Estimates from a network trained on simulations.

[ML-r2SCAN+U] ZrFe3In3AgO12 in P63/mmc, no. 194: heat of formation = -1.88 eV atom⁻¹